Machine-learning estimates, not calculations

{"compound": "zinc-blende InP", "space_group": "F-43m", "system": "Si on In's site next to interstitial O", "method": "estimated hybrid DFT (HSE06)", "pair binding energy (EF at midgap, positive means attraction) [eV]": 0.45}
{"compound": "hexagonal GeO2", "system": "Sn_Ge-Y_Ge pair", "method": "ML-hybrid DFT (HSE06)", "remark": "shallow levels aren't counted", "double donor level (+1/+2) above Ev [eV]": 0.48}
{"compound": "magnesium oxide (MgO)", "space_group": "Fm-3m", "system": "Sb diffusing interstitially, rock-salt, q=+3", "method": "estimated hybrid DFT (HSE06)", "migration barrier [eV]": 2.16}
{"compound": "hafnon (HfSiO4)", "system": "Be_Si-N_O pair", "method": "ML-hybrid DFT (HSE06)", "pair binding energy (Be_Si^{×} + N_O^{••} → (Be_Si-N_O)^{••}, positive means attraction) [eV]": 4.33}
{"compound": "YOF", "space_group": "R-3m", "system": "Fe diffusing interstitially, rhombohedral, q=+2", "method": "ML-predicted DFT (r2SCAN)", "migration barrier [eV]": 2.08}
{"compound": "zinc selenide (ZnSe)", "space_group": "F-43m", "system": "vacancy-assisted diffusion of substitutional Ta on Zn sites, zinc-blende, q=-2", "method": "estimated DFT (r2SCAN)", "migration barrier [eV]": 1.66}
{"compound": "tetragonal SrTiO3", "space_group": "I4/mcm", "system": "Al_Ti-Mo_Sr pair", "method": "estimated hybrid DFT (HSE06)", "remark": "shallow levels aren't counted", "double donor level (+1/+2) above Ev [eV]": 1.72}
{"compound": "indium gallium zinc oxide (InGaZnO4)", "space_group": "P2/m", "system": "Ba_Ga-Hf_Ga pair, alloy in an ordered configuration", "method": "ML-hybrid DFT (HSE06)", "remark": "shallow levels aren't counted", "donor level (0/+1) above Ev [eV]": 0.86}
{"compound": "monoclinic HfO2", "system": "Sn_Hf-Mn_i pair", "method": "estimated hybrid DFT (HSE06)", "pair binding energy (Sn_Hf^{×} + Mn_i^{•••••} → (Sn_Hf-Mn_i)^{•••••}, positive means attraction) [eV]": 0.2}
{"compound": "low quartz (SiO2)", "system": "H_i-Li_i pair", "method": "ML-estimated hybrid DFT (HSE06)", "pair binding energy (H_i^{•} + Li_i^{•} → (H_i-Li_i)^{••}, positive means attraction) [eV]": -1.15}
{"compound": "bixbyite In2O3", "system": "S_O-Te_O pair", "method": "ML-hybrid DFT (HSE06)", "remark": "shallow levels aren't counted", "transition level (0/+2) above Ev [eV]": 1.75}
{"compound": "lanthanum aluminum oxide (LaAlO3)", "space_group": "R-3c", "system": "Ge diffusing interstitially, rhombohedral, q=+2", "method": "estimated DFT (r2SCAN)", "migration barrier [eV]": 1.46}